Rough figures, taken from calculations and perturbed at random

Task: estimate the approximate DFT-HSE06 result for the C_{As}-V_{Ga} associate in ZB GaAs (remark: C_As–v_Ga(0) can rearrange into a lower defect; the host may rearrange around C_As–v_Ga(0); C_As–v_Ga can rearrange into a lower defect; v_Ga can rearrange into a lower defect).
Answer: binding energy of the complex for EF at the VBM (positive = bound) 0 eV

Task: estimate the approximate DFT-HSE06 result for the Mg_{C}-C_{i} associate in diamond (C) (remark: Mg_C–C_i(0) has rearranged away from the named sites).
Answer: binding energy of the complex for neutral pair from neutral constituents (positive = bound) 4.96 eV